{"formula": "Sr2Sn3O8", "sg": "P63mc", "xc": "ML-r2SCAN meta-GGA", "max. shear d coefficient [pC/N]": 10.5}
{"formula": "Al4VO12", "sg": "P1, No. 1", "xc": "ML-r2SCAN+U and HSE06", "max. shear d coefficient [pC/N]": 13.5}
{"formula": "Li2Se3", "sg": "Cmc21", "xc": "ML-r2SCAN+rVV10 and r2SCAN", "max. shear d coefficient [pC/N]": 19.5}
{"formula": "Y4CuAs3S12", "sg": "Fdd2, No. 43", "xc": "ML-r2SCAN+rVV10 and r2SCAN", "max. shear d coefficient [pC/N]": 17.6}
{"formula": "K4SrCaZn2Sb4", "sg": "P1", "xc": "ML-r2SCAN+rVV10 and r2SCAN", "max. shear d coefficient [pC/N]": 27.4}
{"formula": "ScAsSe3", "sg": "Pna21, No. 33", "xc": "ML-r2SCAN meta-GGA", "max. shear d coefficient [pC/N]": 16.2}
{"formula": "La3MnAlS7", "sg": "R3m, No. 160", "xc": "ML-r2SCAN and HSE06", "max. shear d coefficient [pC/N]": 47}
{"formula": "Bi2VLuO6", "sg": "P1, No. 1", "xc": "ML-r2SCAN+U and HSE06", "max. shear d coefficient [pC/N]": 112}
{"formula": "Al2SiTe", "sg": "I-42d, No. 122", "xc": "ML-r2SCAN+rVV10 and r2SCAN", "max. shear d coefficient [pC/N]": 4.3}
{"formula": "Sm2SiSe", "sg": "I-42d, No. 122", "xc": "ML-r2SCAN+rVV10 and r2SCAN", "max. shear d coefficient [pC/N]": 7.4}
{"formula": "La9Sc2Mo3O24", "sg": "Pba2, No. 32", "xc": "ML-r2SCAN meta-GGA", "max. shear d coefficient [pC/N]": 4.1}
{"formula": "Ag2YInS4", "sg": "I-4, No. 82", "xc": "ML-r2SCAN meta-GGA", "max. shear d coefficient [pC/N]": 22.8}
{"formula": "hexagonal monocalcium aluminate", "xc": "ML-r2SCAN meta-GGA", "max. shear d coefficient [pC/N]": 7.0}
{"formula": "MgZn2Se3", "sg": "Cc, No. 9", "xc": "ML-r2SCAN+rVV10 and r2SCAN", "max. shear d coefficient [pC/N]": 2.66}
{"formula": "Ba3RaAl8O16", "sg": "P-421m, No. 113", "xc": "ML-r2SCAN meta-GGA", "max. shear d coefficient [pC/N]": 5.8}
{"formula": "In9Cu3Te6As7P", "sg": "P-4m2", "xc": "ML-r2SCAN+rVV10 and r2SCAN", "max. shear d coefficient [pC/N]": 2.27}
{"formula": "Ca3Al2Sb4O12", "sg": "P21", "xc": "ML-r2SCAN meta-GGA", "max. shear d coefficient [pC/N]": 10.0}
{"formula": "Zr3GeO8", "sg": "I-42m", "xc": "ML-r2SCAN meta-GGA", "max. shear d coefficient [pC/N]": 94}
{"formula": "Fe2SeO", "sg": "P4mm, No. 99", "xc": "ML-r2SCAN+rVV10 and HSE06", "max. shear d coefficient [pC/N]": 8.7}
{"formula": "Mg2Zn6Cd6Te3S11", "sg": "P3m1, No. 156", "xc": "ML-r2SCAN+rVV10 and r2SCAN", "max. shear d coefficient [pC/N]": 8.0}
{"formula": "La7AcO12", "sg": "I212121", "xc": "ML-r2SCAN and HSE06", "max. shear d coefficient [pC/N]": 1.18}
{"formula": "Ba3(BO3)(PO4)", "sg": "P63mc, No. 186", "xc": "ML-r2SCAN meta-GGA", "max. shear d coefficient [pC/N]": 4.6}
{"formula": "Mg2CdZn2Se5", "sg": "I-4m2, No. 119", "xc": "ML-r2SCAN+rVV10 and r2SCAN", "max. shear d coefficient [pC/N]": 6.9}
{"formula": "BaCdB2O5", "sg": "C2, No. 5", "xc": "ML-r2SCAN meta-GGA", "max. shear d coefficient [pC/N]": 16.2}